Estimates, from a fitted model

ML-estimated formation enthalpy [eV/atom]:
zinc hydride (ZnH$_2$) = 0.04
Ga$_2$Ni = -0.34
Ag$_5$Se$_4$Al = -0.36
BiSe$_3$ = -0.22
Sc$_3$Cu$_8$ (Pnma) = -0.24
bromine monofluoride (BrF) = -0.58
MnF4 = -2.33
MgSb = -0.37
Tm0.04Ti0.96H2 = -0.50
NaH$_2$IO = -1.20
PrCrS$_4$ = -1.39
CoH$_2$VO$_5$ = -1.63
Cs2NaNdBr6 = -2.17
Dy$_{0.97}$Sm$_{0.03}$P = -1.75
europium trihydride (EuH$_3$) = -0.55
GeCu$_8$Te$_6$ = -0.14
LaIr (Pm$\bar{3}$m) = -0.62
Cs$_3$SrBe$_6$F$_{17}$ = -3.57
Na3NbF8 = -3.22
Ba$_2$HfO$_4$ = -3.52
Tl$_2$PbCl$_6$ = -1.03
Ga$_2$CuPt = -0.45
Na6Hf2Se21 = -0.75
K$_2$Ca$_2$O$_3$ = -2.41
sodium hexafluorogallate (Na$_3$GaF$_6$) = -3.06
TmH$_4$ = -0.48
Au$_{0.66}$Fe$_{0.34}$ = 0.04
AlMoO4 = -2.60
TaI5 = -0.47
SrNd$_2$Mo$_4$O$_{15}$ = -2.66
Te2SI2 (Pnma) = -0.05